ML estimates for known or invented materials (not calculations):

Rh8 Ta5 Zn5 (Pmm2), (110) surface by ML-DFT (LDA) -> workfunction 4.78 eV
Ir6 La6 Mn1 Sn3 (Pm), (001) surface by ML-DFT (r2SCAN) -> workfunction 2.82 eV